Throughout this document, values are a machine-learned model's estimates of what the named functional would produce, not calculations or measurements. Some random noise has been added.

For the Co(0001)/Al-ended Ti2AlN(0001) (211 MAX structure) junction incorporating O at a coverage of 0.46 ML (remark: not checked against measurements), estimated r2SCAN gives the interfacial work of separation (both surfaces relaxed, impurity retained by the one that binds it more strongly) as 2.4 J/m².
Entry for a layer of W(110) on a substrate of Co2Si-type Ni2Si(210) with B at a dose of 2.4e14 cm^-2 sandwiched between them (remark: not checked against measurements): estimated r2SCAN work of separation = about 3.9 J/m2.
The entry for Al(111) bonded to B-ended aluminium diboride-type AlB2(0001) with 2.1e14 atoms/cm² of N in between (remark: not checked against measurements) records the estimated r2SCAN relaxed separation work as about 1.7 J/m².
For Ag(001) deposited over 5.5 atoms of B per square nanometre on Al-ended Ti2AlN(0001) (211 MAX structure) (remark: not checked against measurements), estimated r2SCAN gives the relaxed work of separation (cost per unit area of detaching the film, with the impurity on the more favourable face) as 1.0 J/m².
For a system consisting of the Ir(111)/Pt-ended PtCoO2(0001) (delafossite structure) boundary decorated with Al at an areal density of 10.4 nm^-2 (remark: this method has passed no lab check, and failed one on pairs that react), the estimated r2SCAN+rVV10 relaxed work of separation (cost per unit area of detaching the film, with the impurity on the more favourable face) is about 5.57 J/m².
